Surrogate-model predictions

formula & space group & case & functional & remark & result \\
\hline
monoclinic hafnium oxide & P2$_{1}$/c & V$_\text{Hf}$–Ag$_\text{Hf}$ pair & ML-predicted HSE06 & shallow levels aren't counted & (0/-1) level relative to the valence band maximum 0.92 eV \\
silicon & - & O$_\text{i}$–Co$_\text{i}$ pair & ML-HSE06 & shallow levels aren't counted & (+1/0) level relative to the valence band maximum 1.11 eV \\
aluminum nitride & - & Mn$_\text{i}$–Si$_\text{N}$ pair & surrogate HSE06 & shallow levels aren't counted & (0/-1) level relative to the valence band maximum 4.36 eV \\
gallium nitride & - & Fe$_\text{i}$–Al$_\text{Ga}$ pair & ML-predicted HSE06 & shallow levels aren't counted & (+2/+1) level relative to the valence band maximum 0.9 eV \\